According to ML-r²SCAN, the (100) facet of LiAgSe4 (space group P21/m) has a surface energy of 0.18 J/m2.
According to ML-r2SCAN+rVV10, the (20-1) facet of Ba3Mn3Pb2 (space group C2/m) has a surface energy of 0.55 J/m2.
According to ML-r²SCAN, the (010) facet of Na3Sr9Ga3Si2Ru2O24 (space group P21212) has a surface energy of 1.09 J/m2.
At the ML-r²SCAN level, the (1-11) facet of Ti16InBi7O44 (space group P1) shows a surface energy of 0.89 J/m2.
According to ML-r²SCAN, the (010) facet of Rh3Ir6ZrHf2 (space group Cm) has a surface energy of 2.66 J/m2.
At the ML-r2SCAN+U+rVV10 level, the (100) facet of MgSn14O16 (space group P-1) shows a surface energy of 0.27 J/m2.
At the ML-r²SCAN level, the (010) facet of HfSr4SiO8 (space group Cmmm) shows a surface energy of 0.74 J/m2.
At the ML-r2SCAN+U level, the (100) facet of CrLi2F4 (space group C2/m) shows a surface energy of 0.29 J/m2.
According to ML-r²SCAN, the (1-10) facet of Ba2CN2F2 (space group P1) has a surface energy of 0.43 J/m2.
According to ML-r2SCAN+rVV10, the (10-11) facet of Zr10Se3 (space group R-3m) has a surface energy of 1.69 J/m2.
According to ML-r²SCAN, the (301) facet of Au4Al5 (space group I4/mmm) has a surface energy of 0.86 J/m2.
At the ML-r2SCAN+rVV10 level, the (001) facet of SnHgCs2S4 (space group C2/m) shows a surface energy of 0.23 J/m2.